Machine-learning estimates for materials that may not exist (not calculations).

With ML-r2SCAN meta-GGA, we obtain for La5Eu12Sb2Au5 (C222, no. 21) an average interband ε₂ between 800 and 2500 nm of 29.7.